Output of a DFT surrogate for possibly hypothetical materials.

amorphous Ga0.62Zn0.2In0.1Si0.08O1.44 by ML-r2SCAN+rVV10 (remark: a learned potential made the glass) → density 5.2 g/cm³
amorphous Al94Zr6 oxide by ML-r2SCAN+rVV10 (remark: a learned potential made the glass) → density 3.4 g/cm³
amorphous Ag0.36Se0.64 by ML-r2SCAN+rVV10 (remark: a learned potential made the glass) → density 6.4 g/cm³
amorphous Fe0.57Ta0.35Hf0.08 by ML-DFT-r2SCAN (remark: a learned potential made the glass) → density 12.5 g/cm³
amorphous zirconium scandium magnesium oxynitride (Sc/(Zr+Sc+Mg) = 0.29, Mg/(Zr+Sc+Mg) = 0.17, N/(N+O) = 0.48) by ML-r2SCAN+rVV10 (remark: a learned potential made the glass) → density 4.7 g/cm³
amorphous Al0.42In0.32Y0.26O1.5 by ML-r2SCAN+rVV10 (remark: a learned potential made the glass) → density 5.0 g/cm³
amorphous B0.55La0.45O1.5 by ML-r2SCAN+rVV10 (remark: a learned potential made the glass) → density 4.7 g/cm³
amorphous B0.16Te0.84 by ML-DFT-r2SCAN (remark: a learned potential made the glass) → density 5.4 g/cm³